Surrogate-model predictions

Compound	Functional	Remark	Interface separation energy [J/m²]
NbIr3(111) deposited on Ta2C(0001)	estimated r2SCAN+rVV10	-	6.08
Sn(110) deposited on Ni3S2(21-31)	estimated r2SCAN+rVV10	-	1.07
InF3(10-14) deposited on Y2O3(110)	estimated r2SCAN+rVV10	-	2.43
R-3m YOF(01-12) on Pnma SnS(100)	estimated r2SCAN+rVV10	-	0.45
LuS(100) deposited on TiSi2(001) (Cmcm)	estimated r2SCAN+rVV10	-	1.58
Ti(10-10) deposited on Ba2HfS4(001)	estimated r2SCAN+rVV10	this method failed a lab check: work of separation	1.55
NiB(010) deposited on NbC(100)	estimated r2SCAN+rVV10	-	2.16
TiGa3(001) deposited on ScGe2(001)	estimated r2SCAN+rVV10	-	2.67
monoclinic Ga2O3(100) deposited on PbS(110)	estimated r2SCAN+rVV10	-	0.65
PdSi(011) deposited on NiS(11-20)	estimated r2SCAN+rVV10	-	1.76
Cu(111) deposited on MoSi2(001)	estimated r2SCAN+rVV10	-	3.42
Ti2C(111) deposited on V3Sb(111)	estimated r2SCAN+rVV10	-	4.38